Machine-learning estimates, not calculations

- beta-Ga2O3 (space group C2/m), La on Ga's site next to N on O's site: ML-predicted HSE06 hybrid DFT complex binding energy (neutral defects, positive means attraction) -0.35 eV